These calculated values have been blurred a little, so none is exact.

System: the Au(001)–TiO2-terminated SrTiO3(001) interface; functional: approximate r²SCAN+rVV10 with HSE06 band edges; Schottky barrier height for electrons: 0.9 eV.
Note that the approximate hybrid DFT (HSE06) interfacial segregation energy relative to bulk Si0.75Ge0.25 for interstitial Br at the Si0.75Ge0.25/Si(110) interface (incorporated dose: 1.19x10^14 at/cm2) (remark: another sort of site lies lower; the alloy is an ordered stand-in) is about -0.07 eV.
Based on approximate r²SCAN+rVV10 with HSE06 band edges, the Schottky barrier height for holes for MgV2O6(001) (C2/m) contacted by LaPt2(111) (Fd-3m) (remark: this method failed a lab check: a barrier's change between two metals on one substrate) is estimated at 3.00 eV.
Using approximate hybrid DFT (HSE06), we find that the interfacial segregation energy relative to bulk GaAs for silicon substituted for aluminum or gallium at the interface between AlAs and the GaAs(001) substrate (incorporated dose: 1.56x10^14 at/cm2) is 0.0 eV.
The value we adopt for the approximate DFT (r2SCAN) substitutional impurity energy on the aluminum site in the bulk region of AlN, referenced to the principal interface site of scandium substituted for aluminum or gallium at the interface between AlN and the GaN(0001) substrate (incorporated dose: 2.85x10^14 at/cm2) is about -0.06 eV.
